Estimates for ideal, clean interfaces

At the surrogate r²SCAN+rVV10 level, hexagonal Ti5Si3(10-10) deposited on orthorhombic Ni2Ge(100) shows a separation work of 3.92 J/m².

At the surrogate r²SCAN+rVV10 level, a Rh(111) coating on ZnTiO3(0001) (remark: this method failed a lab check: a work of adhesion's change between two substrates) shows an ideal work of separation (W_sep) of 1.39 J/m².